Estimated by a model fitted to DFT

1. monoclinic HfO2 (P2_1/c), F(i)-Cr(i) complex: ML-predicted DFT-HSE06 complex binding energy for Cr(i)′ + F(i)′ → (Cr(i)–F(i))′′ (> 0 is attractive) 0.11 eV
2. alpha-GaN, Ga(i)-F(N) complex: ML-estimated DFT-HSE06 complex binding energy for F(N)^{×} + Ga(i)^{•} → (F(N)–Ga(i))^{•} (> 0 is attractive) 1.75 eV
3. zinc-blende SiGe (F-43m), O on Si's site next to Sn on Ge's site, an ordered alloy: ML-DFT-HSE06 complex binding energy for O(Si)′ + Sn(Ge)^{×} → (O(Si)–Sn(Ge))′ (> 0 is attractive) 0.67 eV
4. ZnGaInO4 (P2/m), B(In)-B(In) complex, ordered alloy: ML-estimated DFT-HSE06 complex binding energy for B(In)^{•} + B(In)^{•} → (B(In)–B(In))^{••} (> 0 is attractive) 0.88 eV
5. zinc-blende GaAs, Y(Ga)-In(Ga) complex: estimated DFT-HSE06 complex binding energy for In(Ga)^{×} + Y(Ga)^{×} → (In(Ga)–Y(Ga))^{×} (> 0 is attractive) -0.03 eV
6. cubic Y2O3 (Ia-3), B on Y's site next to interstitial O: ML-predicted DFT-HSE06 complex binding energy for B(Y)^{×} + O(i)^{×} → (B(Y)–O(i))^{×} (> 0 is attractive) 0.61 eV
7. bixbyite Sc2O3, N(i)-Ge(Sc) complex: ML-estimated DFT-HSE06 complex binding energy for neutral defects (> 0 is attractive) 3 eV
8. 4H-SiC (P63mc), N on Si's site next to Sr on C's site: estimated DFT-HSE06 complex binding energy for N(Si)^{•} + Sr(C)′ → (N(Si)–Sr(C))^{×} (> 0 is attractive) 3.48 eV
9. wurtzite AlN, O(i)-Li(Al) complex: ML-predicted DFT-HSE06 complex binding energy for Li(Al)′′ + O(i)′′ → (Li(Al)–O(i))′′′′ (> 0 is attractive) -1.38 eV
10. cubic ZnSe, Fe(Zn)-Al(Zn) complex: ML-estimated DFT-HSE06 complex binding energy for Al(Zn)^{•} + Fe(Zn)^{×} → (Al(Zn)–Fe(Zn))^{•} (> 0 is attractive) 0.12 eV
11. bixbyite In2O3, Si(In)-Ga(O) complex: ML-DFT-HSE06 complex binding energy for Ga(O)′ + Si(In)^{•} → (Ga(O)–Si(In))^{×} (> 0 is attractive) 1.61 eV
12. romarchite (SnO), In(Sn)-As(O) complex: ML-estimated DFT-HSE06 complex binding energy for As(O)′ + In(Sn)′ + 2 h⁺ → (As(O)–In(Sn))^{×} (> 0 is attractive) 0.48 eV